Surrogate-model predictions

formula & functional & work of separation (WoS) [J/m^2] \\
\hline
cubic TaIr3 (100) with an orthorhombic CrB4 (100) overlayer & ML-r2SCAN+rVV10 & 5.94 \\
trigonal CaMg2N2 (0001) with a trigonal HfS2 (0001) overlayer & ML-r2SCAN+rVV10 & 0.84 \\
cubic BaSe (100) with a tetragonal CaMoO4 (101) overlayer & ML-r2SCAN+rVV10 & 0.71 \\
hexagonal YB2 (10-11) with a cubic Nb (100) overlayer & ML-r2SCAN+rVV10 & 3.48 \\